Estimated by a model fitted to DFT

- 4H-SiC (P63mc), Ge on Si's site next to interstitial Mn: estimated HSE06 binding energy E<sub>b</sub> for (Ge<sub>Si</sub>-Mn<sub>i</sub>)<sup>1+</sup> from Ge<sub>Si</sub><sup>0</sup> + Mn<sub>i</sub><sup>1+</sup> (positive means attraction) -0.01 eV
- zinc-blende GaAs (F-43m), Hf on Ga's site next to interstitial N: surrogate HSE06 binding energy E<sub>b</sub> for (Hf<sub>Ga</sub>-N<sub>i</sub>)<sup>0</sup> from Hf<sub>Ga</sub><sup>1+</sup> + N<sub>i</sub><sup>1-</sup> (positive means attraction) 0.93 eV
- θ-Al2O3 (C2/m), Nb on Al's site next to interstitial Ni: ML-predicted HSE06 (remark: shallow levels aren't counted) (0/1+) charge transition level above the VBM 4.26 eV
- CuAu-I ordered In<sub>0.5</sub>Ga<sub>0.5</sub>As, complex of a substitutional Mg impurity at the Ga site and antisite As on the Ga sublattice, alloy with ordered site occupancy: estimated HSE06 binding energy E<sub>b</sub> for neutral defects (positive means attraction) 0.93 eV
- zinc-blende CdTe (F-43m), Ag on Cd's site next to Mn on Cd's site: ML-predicted HSE06 binding energy E<sub>b</sub> for (Ag<sub>Cd</sub>-Mn<sub>Cd</sub>)<sup>1-</sup> from Ag<sub>Cd</sub><sup>1-</sup> + Mn<sub>Cd</sub><sup>0</sup> (positive means attraction) 0.06 eV
- monoclinic Ga<sub>2</sub>O<sub>3</sub>, complex of a substitutional Ti impurity at the Ga site and a substitutional Sb impurity at the Ga site: ML-predicted HSE06 binding energy E<sub>b</sub> for (Sb<sub>Ga</sub>-Ti<sub>Ga</sub>)<sup>1+</sup> from Sb<sub>Ga</sub><sup>0</sup> + Ti<sub>Ga</sub><sup>1+</sup> (positive means attraction) 0.15 eV
- wurtzite ZnO (P63mc), Al on Zn's site next to Nb on Zn's site: surrogate HSE06 binding energy E<sub>b</sub> for (Al<sub>Zn</sub>-Nb<sub>Zn</sub>)<sup>3+</sup> from Al<sub>Zn</sub><sup>1+</sup> + Nb<sub>Zn</sub><sup>2+</sup> (positive means attraction) -0.88 eV
- β-Si3N4 (P63/m), In on Si's site next to interstitial Fe: ML-estimated HSE06 binding energy E<sub>b</sub> for (In<sub>Si</sub>-Fe<sub>i</sub>)<sup>3-</sup> from In<sub>Si</sub><sup>1-</sup> + Fe<sub>i</sub><sup>2-</sup> (positive means attraction) -0.49 eV
- monoclinic HfO<sub>2</sub>, V<sub>Hf</sub>-mediated Y<sub>Hf</sub> diffusion, q=-5: surrogate r2SCAN migration barrier 2.74 eV
- 2H-MoS<sub>2</sub>, complex of a substitutional W impurity at the Mo site and a substitutional Al impurity at the Mo site: estimated HSE06 (remark: shallow levels aren't counted) (3−/2−) charge transition level above the VBM 1.07 eV
- monoclinic InGaZnO<sub>4</sub> (No. 10), complex of a substitutional Nb impurity at the Ga site and a substitutional La impurity at the In site, alloy with ordered site occupancy: estimated HSE06 binding energy E<sub>b</sub> for Fermi level at the conduction band minimum (positive means attraction) 0.15 eV
- wurtzite AlN, complex of the Al vacancy and a substitutional Fe impurity at the Al site: ML-predicted HSE06 binding energy E<sub>b</sub> for neutral defects (positive means attraction) 0.27 eV